Within an ML model of a dielectric-dependent hybrid+SOC, the β-In0.25Al0.75GaO3–β-Al1.25In0.5Ga0.25O3 heterointerface, strained to β-Al0.75Ga1.25O3 (010) (remark: this method failed a lab check) is found to have a barrier height for holes going from β-Al0.75In0.25GaO3 to β-Al1.25In0.5Ga0.25O3 of 0.2 eV.
Within an ML model of a dielectric-dependent hybrid+SOC, the SrGeO3–Y0.5La0.5ScO3 heterointerface, strained to PbHfO3 (001) (remark: this method failed a lab check) is found to have a barrier height for holes going from SrGeO3 to La0.5Y0.5ScO3 of 0.3 eV.
Within an ML model of a dielectric-dependent hybrid+SOC, the CaSnO3–Y0.5Bi0.5Al0.25Sc0.75O3 heterointerface, strained to SrSnO3 (001) (remark: this method failed a lab check) is found to have a barrier height for holes going from CaSnO3 to Y0.5Bi0.5Al0.25Sc0.75O3 of -1.6 eV.
the NaTaO3–CaTiO3 heterointerface, strained to LSAT (001) was studied in an ML model of a dielectric-dependent hybrid+SOC (remark: this method failed a lab check), where its barrier height for holes going from NaTaO3 to CaTiO3 equals -0.4 eV.
Within an ML model of a dielectric-dependent hybrid+SOC, the Bi0.5Y0.5InO3–KNbO3 heterointerface, strained to K0.5Na0.5NbO3 (001) (remark: this method failed a lab check) is found to have a barrier height for holes going from Y0.5Bi0.5InO3 to KNbO3 of 0.8 eV.
Within an ML model of a dielectric-dependent hybrid+SOC, the Pb0.5Ca0.5HfO3–Y0.5Bi0.5Sc0.75Lu0.25O3 heterointerface, strained to SrZr0.75Hf0.25O3 (001) (remark: this method failed a lab check) is found to have a barrier height for holes going from Ca0.5Pb0.5HfO3 to Y0.5Bi0.5Sc0.75Lu0.25O3 of 0.1 eV.
Within an ML model of a dielectric-dependent hybrid+SOC, β-Al0.75Ga1.25O3/β-Al1.25In0.25Ga0.5O3 on β-Al0.5Ga1.5O3(001) (remark: this method failed a lab check) is found to have a barrier height for holes going from β-Al0.75Ga1.25O3 to β-Al1.25In0.25Ga0.5O3 of 0.1 eV.
Within an ML model of a dielectric-dependent hybrid+SOC, β-Al0.5In0.25Ga1.25O3/β-Sc2O3 on β-Al1.5In0.25Ga0.25O3(001) (remark: this method failed a lab check) is found to have a barrier height for holes going from β-Al0.5In0.25Ga1.25O3 to β-Sc2O3 of 0.1 eV.